A fitted model's guesses for materials that may not exist (not simulated directly).

| Compound | Symmetry | Case | Theory | Remark | Result |
|---|---|---|---|---|---|
| orthorhombic Ag1 Ba2 Cu1 Sb2 | Pmma, orthorhombic | neutral vacant Ag site (VAg), silver-rich environment | ML-r²SCAN+rVV10 | - | ΔE_f 0.18 eV |
| amorphous Si58Y33La9 oxide | - | - | ML-HSE06 hybrid DFT | a learned potential made the glass | predicted energy gap including band tails 5.79 eV |